{"compound": "VIn7Sb3Au11", "space_group": "P6_3/mmc", "system": "(10-12)-oriented surface", "method": "ML-r²SCAN", "work function [eV]": 4.42}
{"compound": "YLa5Bi6", "space_group": "C2/m", "system": "(10-1) surface", "method": "ML-r2SCAN+rVV10", "work function [eV]": 3.89}